At the ML-r2SCAN+rVV10 level, Ba14Mg2Sb2P6N3 (P-1) shows an E_CB2 − E_CB1 of 0.16 eV.
At the ML-r2SCAN+rVV10 level, Ga5Sb3Se3 (Pmm2) shows a predicted minimum direct band gap of 0.54 eV.